Estimated by a model fitted to DFT

ferroelectric orthorhombic HfO₂, Ti substituting for Hf complexed with Ta substituting for Hf / ML-HSE (remark: shallow levels aren't counted) / (5-/6-) CTL above the VBM 5.84 eV